| Formula | Symmetry | Case | Functional | Result |
|---|---|---|---|---|
| Y24InCu3Pd20 | Immm, no. 71 | - | ML-r2SCAN | fraction of daylight transmitted by a 10-nm-thick film 49.9 % |
| Fe2SeS | P4mm, no. 99 | - | ML-r2SCAN+rVV10 | modulus of elasticity 51 GPa |
| ZnS0.6875Te0.3125/Al0.75Ga0.25As on ZnS0.75Se0.25(110) | - | - | ML-HSE06 + SOC | predicted energy gap of ZnS0.6875Te0.3125 2.05 eV |
| KSnP2S6 | P21 | (001) surface, from the bulk band edges | ML-HSE06 | conduction band minimum below the vacuum level 3.77 eV |